# Neural-network predictions for real and hypothetical materials (not calculations)

## TiAl(101) on Y2Si2O7(111) (thortveitite structure)
ML-r2SCAN+rVV10 results
remark: this method failed a lab check
interfacial work of separation: 1.35 J m-2

## palladium(111) on barium sulfate (100)
ML-r2SCAN+rVV10 results
remark: this method failed a lab check
interfacial work of separation: 0.58 J m-2